Machine-learning estimates, not calculations

* Hf(0001)/HfSi2(101) (C49 structure): ML-r2SCAN+rVV10 (remark: this method has passed no lab check, and failed one on pairs that react) work of separation 3.84 J m-2
* MgCu2-type ScNi2(100)/tetragonal ZnF2(100): ML-r2SCAN+rVV10 (remark: this method failed a lab check: work of separation) work of separation 3.22 J m-2
* face-centered cubic Au(111)/rhombohedral BaSnF6(11-20): ML-r2SCAN+rVV10 (remark: this method failed a lab check: work of separation) work of separation 0.37 J m-2
* cementite-type Cr3C(010)/trigonal CaSb2O6(10-11): ML-r2SCAN+rVV10 (remark: this method failed a lab check: work of separation) work of separation 3.58 J m-2
* hexagonal NbN(10-10)/cubic YPd3(111): ML-r2SCAN+rVV10 work of separation 2.33 J m-2
* tetragonal CuAu(110)/antifluorite Ir2P(100): ML-r2SCAN+rVV10 work of separation 3.54 J m-2
* tetragonal Nb5Te4(110)/hexagonal Tb(0001): ML-r2SCAN+rVV10 work of separation 1.83 J m-2
* Fm-3m Ca(111) on Pbam Ca2SnO4(101): ML-r2SCAN+rVV10 (remark: this method failed a lab check: work of separation) work of separation 2.03 J m-2
* hexagonal Nb4AlC3(0001)/cubic GaAs(100): ML-r2SCAN+rVV10 (remark: this method failed a lab check: work of separation) work of separation 2.9 J m-2
* orthorhombic ScAlN2(010) [wurtzite (10-10)]/monoclinic MgV2O6(001): ML-r2SCAN+rVV10 work of separation 1.91 J m-2
* B2 TmTl(100)/cubic Ir(111): ML-r2SCAN+rVV10 work of separation 4.44 J m-2
* cubic ScSe(100)/orthorhombic Cu2SnTe3(121): ML-r2SCAN+rVV10 work of separation 0.83 J m-2
* ζ-Fe2N-type W2C(010)/orthorhombic Nb5B6(010): ML-r2SCAN+rVV10 work of separation 5.1 J m-2
* orthorhombic PtGe2(110)/cubic GeTe(111): ML-r2SCAN+rVV10 (remark: this method failed a lab check: work of separation) work of separation 0.7 J m-2
* body-centered cubic K(110)/cubic Fe(111): ML-r2SCAN+rVV10 work of separation 0.76 J m-2
* body-centered cubic Mo(100)/MAX-phase Ti2GaN(0001): ML-r2SCAN+rVV10 work of separation 4.7 J m-2
* Pt(111)/LaOBr(001) (matlockite structure): ML-r2SCAN+rVV10 (remark: this method failed a lab check: a work of adhesion's change between two substrates) work of separation 0.55 J m-2
* hexagonal Zn(0001)/olivine-type BeAl2O4(010): ML-r2SCAN+rVV10 (remark: this method failed a lab check: work of separation) work of separation 0.82 J m-2
* P63/mcm Mn5Ge3(10-10) on P4/nmm WO3(001): ML-r2SCAN+rVV10 (remark: this method failed a lab check: work of separation) work of separation 1.05 J m-2
* cubic BeSe(110)/cubic PbTe(110): ML-r2SCAN+rVV10 work of separation 0.34 J m-2
* rhombohedral PdCoO2(01-15)/rhombohedral Ti5Al2C3(0001): ML-r2SCAN+rVV10 work of separation 5.09 J m-2
* cubic ErSb(100)/cubic NbO(100): ML-r2SCAN+rVV10 work of separation 2.83 J m-2
* orthorhombic AgCuS(010)/α-NdB3O6(10-1): ML-r2SCAN+rVV10 work of separation 0.44 J m-2
* rhombohedral RbSmSe2(0001)/trigonal Te(10-10): ML-r2SCAN+rVV10 work of separation 0.32 J m-2
* cubic V3Sb(110)/cubic V3Ge(110): ML-r2SCAN+rVV10 work of separation 6.47 J m-2
* cubic ScAl3(111)/inverse perovskite Ti3AlN(100): ML-r2SCAN+rVV10 work of separation 2.52 J m-2
* R-3m YOF(01-12) on R-3 BiI3(0001): ML-r2SCAN+rVV10 work of separation 0.27 J m-2
* trigonal SrMg2As2(10-11)/wurtzite-stannite Cu2HgSiSe4(010): ML-r2SCAN+rVV10 work of separation 0.6 J m-2
* orthorhombic SrSn(010)/orthorhombic Fe3C(010): ML-r2SCAN+rVV10 work of separation 1.81 J m-2
* R-3c Ti2O3(0001) on Fm-3m LiI(111): ML-r2SCAN+rVV10 (remark: this method failed a lab check: work of separation) work of separation 1.05 J m-2
* Pnma Nb2C(100) on Pn-3m Cu2O(111): ML-r2SCAN+rVV10 (remark: this method failed a lab check: work of separation) work of separation 2.74 J m-2
* B1 TbTe(100)/CrB-type TaB(010): ML-r2SCAN+rVV10 work of separation 2.34 J m-2